tetragonal SrCaTiO4 [P4/nmm, no. 129], temp. 300 K / ML-r2SCAN / lattice contribution to thermal conductivity in the isotopically pure limit: 4 W/m·K
orthorhombic Ra9LaZn3In3Cu3 [Cmcm, no. 63] / ML-r2SCAN / modulus of elasticity in shear: 10 GPa
orthorhombic Ag3AsS4 [Pmn2_1, no. 31], neutral sulfur vacancy, S-rich limit / ML-r2SCAN / ΔE_f: 0.7 eV
orthorhombic Sc3BS6 [Cmc2_1, no. 36], (010)-oriented surface / ML-r2SCAN+rVV10 / valence band maximum below the vacuum level: 6.4 eV
monoclinic NbZn2Ag3 [P2_1/m, no. 11] / ML-r2SCAN / heat of formation: 0.0 eV/atom
orthorhombic Gd3ScTiCo7 [C222, no. 21] / ML-r2SCAN / heat of formation: -0.1 eV/atom
amorphous SiO2/HfO2 with an oxide layer of Hg, at 3.6×10¹⁴ cations/cm² / ML-r2SCAN (remark: a learned potential made the glass; this method failed a lab check; the HfO2 is largely crystalline) / ΔV_T: -0.66 V
monoclinic Cs6Ge2O7 [P2_1/c, no. 14] / ML-HSE06 (remark: without LO-TO splitting) / highest phonon wavenumber at q = 0 (without LO–TO splitting): 779 1/cm